Neural-network predictions for known or invented materials (not simulated directly).

crystal; symmetry; functional; remark; top optical phonon [cm⁻¹]
ScInSn; P2_1/c; ML-DFT-r2SCAN; without LO-TO splitting; 219